Estimates for ideal, clean interfaces

Task: estimate the surrogate r2SCAN+rVV10 result for Fd-3m LaRu2(111) on R-3m PtCoO2(0001).
Answer: W_sep 4.49 J m⁻²

Task: estimate the surrogate r2SCAN+rVV10 result for P4/mmm TlAlF4(001) on Fd-3m La2Sn2O7(100).
Answer: W_sep 1.34 J m⁻²

Q: What does surrogate r2SCAN+rVV10 give for R-3m PdCoO2(01-15) on Cmcm HfSi2(021)?
A: The W_sep is 3.29 J m⁻².

Task: estimate the surrogate r2SCAN+rVV10 result for a delafossite PtCoO₂(0001)/cubic Ge(110) junction (remark: this method failed a lab check: work of separation).
Answer: W_sep 4.66 J m⁻²

Q: What does surrogate r2SCAN+rVV10 give for a hexagonal CdSe(112̄0)/rhombohedral BaGeF₆(101̄0) junction?
A: The W_sep is 0.31 J m⁻².

Q: What does surrogate r2SCAN+rVV10 give for I4/m Nb5Se4(100) on Cmcm Nb2B3(010)?
A: The W_sep is 1.91 J m⁻².

Task: estimate the surrogate r2SCAN+rVV10 result for an orthorhombic PtSi(101)/rhombohedral RbTmO₂(0001) junction (remark: this method failed a lab check: work of separation).
Answer: W_sep 0.45 J m⁻²

Q: What does surrogate r2SCAN+rVV10 give for P63/mmc BaAgSb(0001) on F-43m AlSb(111)B?
A: The W_sep is 0.91 J m⁻².